# Properties predicted by machine learning for possibly hypothetical materials

VPt2 on GaAs(001) by ML-r2SCAN => γ_int 0.9 J/m^2
PdSb2 on AlGaSb2(001) by ML-r2SCAN => γ_int 0.7 J/m^2
Ni2Si deposited on ZnO(10-10) by ML-r2SCAN => γ_int 1.2 J/m^2
RhSi deposited on AlGaN2(000-1) by ML-r2SCAN => γ_int 1.7 J/m^2
ZrCo2 on 6H-SiC(0001) by ML-r2SCAN => γ_int 1.3 J/m^2
WGe2 deposited on Ga2AsP(001) by ML-r2SCAN => γ_int 1.3 J/m^2
ErAs deposited on diamond(111) by ML-r2SCAN => γ_int 3.7 J/m^2
VPd2 deposited on diamond(111) by ML-r2SCAN => γ_int 3.4 J/m^2
Hf2Ni deposited on β-Ga2O3(-201) by ML-r2SCAN => γ_int -4.6 J/m^2
ScIr deposited on GaAs(001) by ML-r2SCAN => γ_int 0.6 J/m^2
ZrPd3 deposited on AlGaN2(0001) by ML-r2SCAN => γ_int 1.6 J/m^2
Ni4B3 deposited on Si(001), with interfacial Pt by ML-r2SCAN => γ_int 0.5 J/m^2